Task: estimate the ML-r2SCAN+rVV10 result for a neutral Se vacancy in Y2CaSe4 (Fd-3m) (Se-rich).
Answer: E_f 4.9 eV

Q: What does ML-r2SCAN+U give for Hf3Fe3AsSi2O14 (P321) (at 300 K)?
A: The κ_lat without phonon-isotope scattering is 1.8 W/m·K.

Q: What does ML-r2SCAN+rVV10 give for amorphous Se55As40Te5 (remark: a learned potential made the glass)?
A: The formation energy relative to the pure elements is 0.0 eV per atom.

Task: estimate the ML-HSE06 result for Ag3Al3Cs2Ni3S10 (R3m, No. 160).
Answer: high-frequency relative permittivity 5.1

Q: What does ML-r2SCAN give for the dilute limit of Y doping in Ir (Fm-3m, No. 225)?
A: The solution enthalpy referenced to the pure solute element is -0.7 eV.

Task: estimate the ML-r2SCAN result for Ag2O4RaSi (I-4, No. 82).
Answer: high-frequency relative permittivity 4.0

Task: estimate the ML-r2SCAN+rVV10 result for amorphous Se47Sb33Ge20 (remark: a learned potential made the glass).
Answer: formation energy relative to the pure elements -0.1 eV per atom

Task: estimate the ML-r2SCAN+rVV10 result for NbGe2(0001) on top of Hf(0001) (remark: this method failed a lab check).
Answer: work of separation (WoS) 4.3 J m-2

Task: estimate the ML-r2SCAN result for Ba7O21Ta6 (C2/m, No. 12).
Answer: predicted E_gap 0.0 eV

Q: What does ML-r2SCAN give for the V_O^× defect in C2O7SrZn2 (Cmcm, No. 63) (O-rich)?
A: The E_f is 4.1 eV.

Q: What does ML-r2SCAN with HSE06's shift give for amorphous As34Sb30Te19S17 (remark: a learned potential made the glass; this method failed a lab check)?
A: The predicted optical gap E_opt from Tauc extrapolation is 0.7 eV.

Q: What does ML-r2SCAN with HSE06's shift give for amorphous Si0.53Y0.28Al0.19O0.71N0.71 (remark: a learned potential made the glass; this method failed a lab check)?
A: The predicted optical gap E_opt from Tauc extrapolation is 4.5 eV.